Machine-learning estimates, not calculations

[surrogate r²SCAN+rVV10] I4/mcm Co2B(110) on I4/mcm Ni2B(110): work per unit area to separate the interface into two free surfaces = 6.7 J m-2
[surrogate r²SCAN+rVV10] tungsten (110)/C40-type vanadium disilicide (11−21) (remark: this method has passed no lab check, and failed one on pairs that react): reversible work per unit area to separate the interface into two free surfaces = 4.8 J m-2
[surrogate r²SCAN+rVV10] Hf5Ge3 (0001) [P63/mcm]/yttrium tetraboride (100) [P4/mbm] interface: work per unit area to separate the interface into two free surfaces = 3.9 J m-2
[surrogate r²SCAN+rVV10] Im-3m W(100) on Pm-3m MgAu(111): work per unit area to separate the interface into two free surfaces = 3.3 J m-2